# Predictions of a model fitted to DFT (not calculations)

## tetragonal InGaP₂ (100) [zincblende (110)]/cubic BeS (110)
ML-r2SCAN+rVV10 results
remark: this method failed a lab check
work of separation: 0.37 J/m²

## trigonal SrZn₂As₂ (101̄1)/cubic LiCl (100)
ML-r2SCAN+rVV10 results
remark: this method failed a lab check
work of separation: 0.36 J/m²

## Fm-3m BaS(100) on R-3 BaSnF6(10-10)
ML-r2SCAN+rVV10 results
remark: this method failed a lab check
work of separation: 0.49 J/m²

## Pnma GeS(100) on I-4 ZnAl2S4(001), fit 2
ML-r2SCAN+rVV10 results
remark: this method failed a lab check
work of separation: 0.48 J/m²

## hexagonal NbAu₂ (112̄0)/rutile RuO₂ (100)
ML-r2SCAN+rVV10 results
remark: this method failed a lab check
work of separation: 3.14 J/m²

## fcc Ag (110)/1:2 ordered perovskite Ba₃MgNb₂O₉ (011̄1)
ML-r2SCAN+rVV10 results
remark: this method failed a lab check
work of separation: 0.96 J/m²

## cubic CeO₂ (111)/orthorhombic Ag₅SbS₄ (110)
ML-r2SCAN+rVV10 results
remark: this method failed a lab check
work of separation: 0.56 J/m²

## α2-Ti₃Al (0001)/orthorhombic SrZnO₂ (001)
ML-r2SCAN+rVV10 results
remark: this method failed a lab check
work of separation: 3.06 J/m²

## hexagonal PbI₂ (0001) [4H polytype]/cubic ScAl₃ (110)
ML-r2SCAN+rVV10 results
remark: this method failed a lab check
work of separation: 0.57 J/m²

## β′-TaRu (101)/trigonal GaPO₄ (0001)
ML-r2SCAN+rVV10 results
remark: this method failed a lab check
work of separation: 2.83 J/m²

## fcc Ni (111)/chalcopyrite CuInTe₂ (110)
ML-r2SCAN+rVV10 results
remark: this method failed a lab check
work of separation: 1.79 J/m²

## fcc Cu (100)/rhombohedral KLaS₂ (101̄4)
ML-r2SCAN+rVV10 results
remark: this method failed a lab check
work of separation: 0.99 J/m²